Estimated by a model fitted to DFT

β-gallium(III) oxide, defect pair of a Co interstitial and an O-site vacancy | ML-estimated HSE06 hybrid DFT | Eb for (V(O)-Co(i))[4+] from V(O)[2+] + Co(i)[2+] (isolated defects minus complex) -1.26 eV
ferroelectric orthorhombic hafnia, defect pair of a K interstitial and a Li atom occupying a Hf lattice site | ML-estimated HSE06 hybrid DFT (remark: shallow levels aren't counted) | E(+/0) - E_VBM 0.93 eV
rhombohedral LaAlO3 (R-3c), In on La's site next to interstitial N | surrogate HSE06 hybrid DFT (remark: shallow levels aren't counted) | E(0/−) - E_VBM 2.69 eV
monoclinic ZrO2 (P21/c), N on O's site next to interstitial Co | estimated HSE06 hybrid DFT (remark: shallow levels aren't counted) | E_CBM - E(+/0) 2.18 eV